Machine-learning estimates, not calculations

## P63/mmc Nb2AlC(0001) on Im-3m Mo(110)
ML-estimated r2SCAN+rVV10 results
work of separation: 5.3 J m-2

## hexagonal ZnO (101̄0) on trigonal Ag₂BaS₂ (101̄1)
ML-estimated r2SCAN+rVV10 results
work of separation: 0.8 J m-2

## cubic V₃Ge (110) on cubic KMgF₃ (100)
ML-estimated r2SCAN+rVV10 results
remark: this method failed a lab check: work of separation
work of separation: 1.05 J m-2

## tetragonal NbAs (001) on cubic BaTe (100)
ML-estimated r2SCAN+rVV10 results
remark: this method failed a lab check: work of separation
work of separation: 1.35 J m-2

## Pm-3m Pd3Sn(111) on R-3 ScCl3(0001)
ML-estimated r2SCAN+rVV10 results
remark: this method failed a lab check: work of separation
work of separation: 0.31 J m-2

## hexagonal ThNi₂ (101̄1) on orthorhombic Cu₃Al (021)
ML-estimated r2SCAN+rVV10 results
work of separation: 2.88 J m-2

## monoclinic Co₂Al₉ (001) on cubic HfIr₃ (100)
ML-estimated r2SCAN+rVV10 results
work of separation: 7.49 J m-2

## Pm-3m TbHg(110) on P21/c Mg3P2O8(011)
ML-estimated r2SCAN+rVV10 results
remark: this method failed a lab check: work of separation
work of separation: 1.06 J m-2

## Cmcm Ta3N5(110) on Cmce Bi2TeO6(010)
ML-estimated r2SCAN+rVV10 results
work of separation: 1.72 J m-2

## cubic ThNiSn (110) on orthorhombic Ag₂SO₄ (011)
ML-estimated r2SCAN+rVV10 results
work of separation: 1.94 J m-2

## orthorhombic Y₃Ge₄ (001) on orthorhombic Co₂Si (101)
ML-estimated r2SCAN+rVV10 results
work of separation: 3.21 J m-2

## tetragonal PrOCl (001) on hexagonal BN (0001)
ML-estimated r2SCAN+rVV10 results
work of separation: 0.24 J m-2

## tetragonal TiSb₂ (112) on hexagonal Pd₂Si (112̄1)
ML-estimated r2SCAN+rVV10 results
work of separation: 2.03 J m-2

## P63/mmc Mg(0001) on I4/mcm Pt3Ge(101)
ML-estimated r2SCAN+rVV10 results
work of separation: 3.06 J m-2

## monoclinic PbTi₃O₇ (001) on orthorhombic Cu₂MgSiSe₄ (010)
ML-estimated r2SCAN+rVV10 results
work of separation: 0.66 J m-2

## hexagonal Re (0001) on cubic InSb (110)
ML-estimated r2SCAN+rVV10 results
remark: this method failed a lab check: work of separation
work of separation: 1.99 J m-2

## hexagonal Ti₃AlC₂ (0001) on hexagonal Zr₅Al₃C (101̄0)
ML-estimated r2SCAN+rVV10 results
work of separation: 3.6 J m-2

## tetragonal V₅Si₃ (100) on cubic TaC (100)
ML-estimated r2SCAN+rVV10 results
work of separation: 3.24 J m-2

## cubic Rb₂SnCl₆ (111) on hexagonal CaAgAs (0001)
ML-estimated r2SCAN+rVV10 results
work of separation: 0.87 J m-2

## cubic Pd (100) on tetragonal ScVO₄ (101)
ML-estimated r2SCAN+rVV10 results
remark: this method failed a lab check: work of separation
work of separation: 1.16 J m-2

## Pm-3m PaIr3(111) on Fm-3m Ir(111)
ML-estimated r2SCAN+rVV10 results
work of separation: 4.65 J m-2

## Fm-3m CoSi2(110) on P-3m1 MgI2(0001)
ML-estimated r2SCAN+rVV10 results
remark: this method failed a lab check: work of separation
work of separation: 0.35 J m-2

## monoclinic As₂Se₃ (010) on cubic KH (100)
ML-estimated r2SCAN+rVV10 results
work of separation: 0.33 J m-2

## cubic Fe₄N (110) on tetragonal Rb₂HgO₂ (110)
ML-estimated r2SCAN+rVV10 results
remark: this method failed a lab check: work of separation
work of separation: 2.03 J m-2